Machine-learning estimates, not calculations

Within ML-predicted r2SCAN+rVV10, Pm-3m TbHg(110) on Pnma ScAlO3(001) (remark: this method failed a lab check: work of separation) is found to have a separation work of 1.94 J/m^2. Within ML-predicted r2SCAN+rVV10, Pm-3m VIr3(111) on Fddd TiSi2(001) is found to have a separation work of 5.3 J/m^2. Within ML-predicted r2SCAN+rVV10, Cmcm YGe3(010) on P4/mbm Hf3Ge2(110) is found to have a separation work of 2.99 J/m^2. Within ML-predicted r2SCAN+rVV10, Imma BaAg2(011) on R-3m MoB2(01-12) is found to have a separation work of 1.91 J/m^2.